crystal, symmetry, theory, result
KHf₄Te₈, "R3̄m, #166", "ML-r²SCAN, from the Fermi surface", average plasma frequency 2.24 eV
TiMoNi₆, "Pmm2, #25", ML-r²SCAN, intraband plasma frequency 3.15 eV